These calculated values have been blurred a little, so none is exact

[approximate r²SCAN] bulk 2H-MoS2, diffusion of interstitial K, charge state +1 (remark: r2SCAN's barrier changed by -0.35 eV from the smaller supercell to the larger, so it may not be converged in the cell's size): E_m in the (0 0 1) plane = 1.73 eV